Surrogate-model predictions for possibly hypothetical materials

Compound  Theory  Rigid work of separation [J m-2]
1L Bi2Te3 on a Pb(111) electrode  ML-r2SCAN+rVV10  0.43